Output of a DFT surrogate for possibly hypothetical materials:

Formula; Space group; System; Theory; Result
Rb2SrPa2S7; I4/mmm; -; ML-r2SCAN+rVV10; CBM effective mass 6.6 m_e
La2RhAg8; P4/mmm; single Ag ↔ Rh site swap, charge: 0; ML-r²SCAN; energy cost of swapping two nearby atoms 0.06 eV